Estimates from a network trained on simulations for materials that may not exist

Compound; Symmetry; Method; Theoretical maximum power conversion efficiency of a 0.5 μm thick solar cell from direct absorption [%]
BiV3(CrO4)6; P-1; ML-r2SCAN shifted to the HSE06 gap; 21.5
cesium antimonide; P6_3/mmc; ML-r2SCAN+rVV10 shifted to the HSE06 gap; 15.1
Sn2UY2Ca6O14; P2_1/c; ML-r2SCAN shifted to the HSE06 gap; 8.4
AgH3C5O3S; P-1; ML-r2SCAN shifted to the HSE06 gap; 0.2
silver indium sulfide Ag3InS2; R32; ML-r2SCAN shifted to the HSE06 gap; 22.2
TiMn7Mg6Sr2O24; P1; ML-r2SCAN+U shifted to the HSE06 gap; 3.8
americium rhodium oxide Am3RhO6; R-3; ML-r2SCAN shifted to the HSE06 gap; 20.6
CaSiSb2; I-42d; ML-r2SCAN shifted to the HSE06 gap; 14.7
Rb2CuCoC6N6; I4/mmm; ML-r2SCAN shifted to the HSE06 gap; 0.0
samarium yttrium oxide Sm5Y11O24; P1; ML-r2SCAN shifted to the HSE06 gap; 0.0
titanium tin oxide Ti3SnO8; C222; ML-r2SCAN shifted to the HSE06 gap; 0.1
PbIn2PaCl8; P2/m; ML-r2SCAN shifted to the HSE06 gap + spin-orbit coupling; 4.0
Y3V2F9; R-3c; ML-r2SCAN+U shifted to the HSE06 gap; 6.3
BaCa2I6; C2/m; ML-r2SCAN+rVV10 shifted to the HSE06 gap; 0.1
rubidium yttrium uranium sulfide Rb3Y3US8; R-3m; ML-r2SCAN+rVV10 shifted to the HSE06 gap; 5.8
magnesium zinc chloride Mg2ZnCl6; R-3; ML-r2SCAN+rVV10 shifted to the HSE06 gap; 0.0